Machine-learning estimates, not calculations

ML-HSE06 gives the Mn_Hf-Cr_i complex in o-HfO2 (Pca21) (remark: shallow levels aren't counted) a transition level for +6/+5 relative to the VBM of 0.02 eV.